Task: estimate the ML-r²SCAN+U result for CdLa2Ba2Te2O12 (R-3) (T = 300 K).
Answer: lattice thermal conductivity along [001] 1.89 W/(m K)

Q: What does ML-r²SCAN+rVV10 give for YCsSiS4 (P2_1) (T = 300 K)?
A: The lattice thermal conductivity along [001] is 0.60 W/(m K).

Task: estimate the ML-DFT (r2SCAN) result for YErSeO6 (P312) (T = 300 K).
Answer: lattice thermal conductivity along [001] 7.0 W/(m K)

Q: What does ML-DFT (r2SCAN) give for Ca2V2O7 (C2/m) (at 300 K)?
A: The lattice thermal conductivity along [001] is 3.7 W/(m K).

Q: What does ML-r²SCAN+rVV10 give for Sr2Cd2Sb3 (C2/m) (at 300 K)?
A: The lattice thermal conductivity along [001] is 1.19 W/(m K).

Task: estimate the ML-r²SCAN+U result for BaV2(Nd2O7)2 (P-1) (at 300 K).
Answer: lattice thermal conductivity along [001] 1.59 W/(m K)

Task: estimate the ML-r²SCAN+U result for Ca2HfSnO6 (P21/c) (at 300 K).
Answer: lattice thermal conductivity along [001] 6.0 W/(m K)

Q: What does ML-r²SCAN+U give for NbMoF6 (P1) (T = 300 K)?
A: The lattice thermal conductivity along [001] is 4.5 W/(m K).

Q: What does ML-r²SCAN+rVV10 give for Ba2CuPO (R3m) (at 300 K)?
A: The lattice thermal conductivity along [001] is 2.42 W/(m K).

Q: What does ML-r²SCAN+U give for Ga4V3MgGe2O18 (P-1) (T = 300 K)?
A: The lattice thermal conductivity along [001] is 6.2 W/(m K).

Q: What does ML-r²SCAN+rVV10 give for PdGeSe3 (C2/m) (T = 300 K)?
A: The lattice thermal conductivity along [001] is 1.20 W/(m K).

Q: What does ML-r²SCAN+rVV10 give for Sr5Se4S (P2_1) (T = 300 K)?
A: The lattice thermal conductivity along [001] is 6.4 W/(m K).

Task: estimate the ML-DFT (r2SCAN) result for ZnRu2O6 (P321) (at 300 K).
Answer: lattice thermal conductivity along [001] 11.7 W/(m K)

Q: What does ML-DFT (r2SCAN) give for Ra2CuWO6 (I4/mmm) (at 300 K)?
A: The lattice thermal conductivity along [001] is 3.10 W/(m K).

Q: What does ML-DFT (r2SCAN) give for FeSr2N2 (I4/mmm) (T = 300 K)?
A: The lattice thermal conductivity along [001] is 8.2 W/(m K).

Task: estimate the ML-r²SCAN+U result for SrPb2(P2O7)2 (P-1) (at 300 K).
Answer: lattice thermal conductivity along [001] 0.95 W/(m K)